crystal  symmetry  theory  predicted band gap with spin-orbit coupling [eV]
C5H4BrNO  Fdd2  ML-HSE06 hybrid DFT  4.34